# A fitted model's guesses for real and hypothetical materials (not first-principles results)

With ML-r2SCAN+U and HSE06, we obtain for monoclinic sodium hexafluorocobaltate(III) in #12 an ionic dielectric constant of 4.36.
With ML-r2SCAN+U and HSE06, we obtain for double perovskite Ti<sub>2</sub>MnCaO<sub>6</sub> in P4<sub>2</sub>mc an ionic dielectric constant of 89.
Calculations on BaVS3 in Cmc21 with ML-r2SCAN and PBEsol+U yield an ionic dielectric constant of 11.4.
Calculations on Y<sub>3</sub>SiN<sub>4</sub>F in I4/mcm with ML-r2SCAN yield an ionic dielectric constant of 20.9.